Machine-learning estimates, not calculations

estimated r2SCAN+rVV10 gives Pnnm OsAs2(010) on Pnma BaI2(001) an ideal work of separation (W_sep) of 0.51 J/m^2. estimated r2SCAN+rVV10 gives LaOCl(001)/TeO2(101) an ideal work of separation (W_sep) of 0.26 J/m^2. estimated r2SCAN+rVV10 gives WSe2(0001)/SrZnO2(100) an ideal work of separation (W_sep) of 0.34 J/m^2. estimated r2SCAN+rVV10 predicts that R-3m LiRhO2(0001) on P2/c Lu2WO6(001) has an ideal work of separation (W_sep) of 1.68 J/m^2. estimated r2SCAN+rVV10 predicts that In(101) on SiO2(111) (α-cristobalite structure) (remark: this method failed a lab check: a work of adhesion's change between two substrates) has a separation work of 0.53 J/m^2. estimated r2SCAN+rVV10 gives I-42d CuBSe2(110) on R-3m BaTiF6(01-12) an ideal work of separation (W_sep) of 0.28 J/m^2. estimated r2SCAN+rVV10 gives Ti2O(0001)/Li(110) an ideal work of separation (W_sep) of 2.87 J/m^2. estimated r2SCAN+rVV10 gives LiPd(10-10)/Y2BiO2(001) an ideal work of separation (W_sep) of 2.77 J/m^2. estimated r2SCAN+rVV10 predicts that β-W(111)/Ni(100) has an ideal work of separation (W_sep) of 5 J/m^2. estimated r2SCAN+rVV10 predicts that Co2MnGa(110)/fcc Co(110) has an ideal work of separation (W_sep) of 4.55 J/m^2. estimated r2SCAN+rVV10 predicts that LaCuO3(01-12)/RuSe2(100) (remark: this method failed a lab check: work of separation) has an ideal work of separation (W_sep) of 1.34 J/m^2. estimated r2SCAN+rVV10 gives V(110)/SnSb2Te4(0001) (remark: this method failed a lab check: work of separation) an ideal work of separation (W_sep) of 2.33 J/m^2.